Machine-learning estimates, not calculations

Zr3Te (100)/TaNi2 (001) stack by ML-estimated r2SCAN+rVV10 => interfacial work of separation 3.45 J/m^2
CoPt (001)/PrHg (111) stack by ML-estimated r2SCAN+rVV10 => interfacial work of separation 3.7 J/m^2
P4/mbm Hf3Ge2(110) on Pnma GeS(001) by ML-estimated r2SCAN+rVV10 (remark: this method failed a lab check: work of separation) => interfacial work of separation 2.49 J/m^2
V3B2 (110)/nickel monoboride (111) stack by ML-estimated r2SCAN+rVV10 => interfacial work of separation 5.06 J/m^2
magnesium (10-11)/PdHg (110) stack by ML-estimated r2SCAN+rVV10 => interfacial work of separation 2.15 J/m^2
aluminum (100)/potassium fluoride (100) stack by ML-estimated r2SCAN+rVV10 (remark: this method failed a lab check: work of separation) => interfacial work of separation 0.35 J/m^2
NbAu2 (10-10)/CaGa4O7 (100) stack by ML-estimated r2SCAN+rVV10 (remark: this method failed a lab check: work of separation) => interfacial work of separation 3.36 J/m^2
tin monoxide (001)/zinc thiogallate (100) stack by ML-estimated r2SCAN+rVV10 => interfacial work of separation 0.27 J/m^2
MgAl2Se4 (0001)/hafnium diselenide (0001) stack by ML-estimated r2SCAN+rVV10 => interfacial work of separation 0.27 J/m^2
hafnium disilicide (010)/Nb3Au (100) stack by ML-estimated r2SCAN+rVV10 => interfacial work of separation 4.79 J/m^2
body-centered cubic tungsten (110)/MgAs4 (101) stack by ML-estimated r2SCAN+rVV10 (remark: this method failed a lab check: work of separation) => interfacial work of separation 2.48 J/m^2
scandium monoselenide (100)/neodymium antimonide (100) stack by ML-estimated r2SCAN+rVV10 => interfacial work of separation 0.81 J/m^2
TiTc (111)/tetragonal molybdenum dioxide (101) stack by ML-estimated r2SCAN+rVV10 => interfacial work of separation 4.08 J/m^2
tantalum monoboride (111)/bismuth (0001) stack by ML-estimated r2SCAN+rVV10 => interfacial work of separation 1.44 J/m^2
Co2MnSi (110)/yttrium fluoride (010) stack by ML-estimated r2SCAN+rVV10 (remark: this method failed a lab check: work of separation) => interfacial work of separation 0.38 J/m^2
PtAl (110)/scandium oxide (110) stack by ML-estimated r2SCAN+rVV10 (remark: this method failed a lab check: work of separation) => interfacial work of separation 2.13 J/m^2
diyttrium carbide (10-14)/tin dioxide (110) stack by ML-estimated r2SCAN+rVV10 (remark: this method failed a lab check: work of separation) => interfacial work of separation 3.02 J/m^2
Pt2B (10-10)/MnPd (110) stack by ML-estimated r2SCAN+rVV10 => interfacial work of separation 3.34 J/m^2
titanium (10-10)/indium germanate (110) stack by ML-estimated r2SCAN+rVV10 (remark: this method failed a lab check: work of separation) => interfacial work of separation 4.45 J/m^2
P-3m1 TiSe2(0001) on Pbcn Mo2C(101) by ML-estimated r2SCAN+rVV10 => interfacial work of separation 2.07 J/m^2
Pm-3m ScPd3(100) on Fm-3m LaTe(100) by ML-estimated r2SCAN+rVV10 => interfacial work of separation 2.4 J/m^2
Pm-3m TmTl(111) on Pnnm PtGe2(101) by ML-estimated r2SCAN+rVV10 => interfacial work of separation 2.5 J/m^2
Cmcm YGe3(010) on Pm-3m KMgF3(100) by ML-estimated r2SCAN+rVV10 (remark: this method failed a lab check: work of separation) => interfacial work of separation 1.06 J/m^2
Pd5B2 (100)/lanthanum gallate (110) stack by ML-estimated r2SCAN+rVV10 (remark: this method failed a lab check: work of separation) => interfacial work of separation 1.28 J/m^2
strontium dialuminate (100)/SrGeTeO6 (11-20) stack by ML-estimated r2SCAN+rVV10 => interfacial work of separation 1.66 J/m^2
ZrW2 (111)/Pt3Ge (101) stack by ML-estimated r2SCAN+rVV10 => interfacial work of separation 5.55 J/m^2
Ta4AlC3 (0001)/Ca4As2O (101) stack by ML-estimated r2SCAN+rVV10 (remark: this method failed a lab check: work of separation) => interfacial work of separation 1.84 J/m^2
tellurium (10-10)/tin selenide (100) [Pnma] stack by ML-estimated r2SCAN+rVV10 => interfacial work of separation 0.31 J/m^2
sodium (110)/yttrium dodecaboride (111) stack by ML-estimated r2SCAN+rVV10 => interfacial work of separation 1.84 J/m^2
CaAg (010)/titanium monoboride (001) stack by ML-estimated r2SCAN+rVV10 => interfacial work of separation 2.14 J/m^2
tin (100)/Pt-ended PtCoO2 (0001) interface by ML-estimated r2SCAN+rVV10 (remark: this method has passed no lab check, and failed one on pairs that react) => interfacial work of separation 4.09 J/m^2
cadmium (10-11)/SrSn (111) stack by ML-estimated r2SCAN+rVV10 => interfacial work of separation 1.2 J/m^2